Estimates for ideal, clean interfaces

Within surrogate r2SCAN+rVV10, P63/mmc Ta3AlC2(0001) on R-3m KNdTe2(0001) (remark: this method failed a lab check: work of separation) is found to have a work of separation of 0.46 J/m².

a Co2B(101) [I4/mcm]/IrSi(101) [Pnma] stack was studied in surrogate r2SCAN+rVV10, where its work of separation equals 3.89 J/m².

a Bi2Al4O9(100) [Pbam]/ZnGa2O4(110) [Fd-3m] stack was studied in surrogate r2SCAN+rVV10, where its work of separation equals 1.24 J/m².

a PtGe(001) [Pnma]/AlB2(10-12) [P6/mmm] stack was studied in surrogate r2SCAN+rVV10, where its work of separation equals 2 J/m².

Within surrogate r2SCAN+rVV10, a NiMnSb(100) [F-43m]/Ta2Si(101) [I4/mcm] stack is found to have a work of separation of 3.97 J/m².

a Pd(001) coating on Ti-terminated Ti2AlC(0001) (211 MAX type) was studied in surrogate r2SCAN+rVV10 (remark: this method has passed no lab check, and failed one on pairs that react), where its work of separation equals 5.84 J/m².

a RuO2(101) [P42/mnm]/ZrW2(110) [Fd-3m] stack was studied in surrogate r2SCAN+rVV10, where its work of separation equals 5.04 J/m².

an Al2O3(01-12) [R-3c]/K2S(110) [Fm-3m] stack was studied in surrogate r2SCAN+rVV10, where its work of separation equals 0.64 J/m².

Within surrogate r2SCAN+rVV10, a GaP(100) [F-43m]/BiFeO3(11-20) [R3c] stack is found to have a work of separation of 1.59 J/m².

a K2O(110) [Fm-3m]/SiC2N4(110) [Pn-3m] stack was studied in surrogate r2SCAN+rVV10, where its work of separation equals 0.87 J/m².

Within surrogate r2SCAN+rVV10, Rh(001) on TiSi2(010) (C54 structure) (remark: this method has passed no lab check, and failed one on pairs that react) is found to have a work of separation of 5.27 J/m².

a Ta2N(11-2-1) [P-31m]/ThRh3(100) [Pm-3m] stack was studied in surrogate r2SCAN+rVV10, where its work of separation equals 5.18 J/m².

Within surrogate r2SCAN+rVV10, a NbAs(101) [I41md]/CoB(001) [Pnma] stack is found to have a work of separation of 3.37 J/m².

Pnma SrNbO3(100) on Pm-3m Ti3AlC(110) was studied in surrogate r2SCAN+rVV10, where its work of separation equals 2.88 J/m².

Within surrogate r2SCAN+rVV10, R-3c Ga2O3(0001) on R3m MoS2(0001) is found to have a work of separation of 0.47 J/m².

a MoO2(101) [P42/mnm]/LaCrO3(110) [Pnma] stack was studied in surrogate r2SCAN+rVV10 (remark: this method failed a lab check: work of separation), where its work of separation equals 2.17 J/m².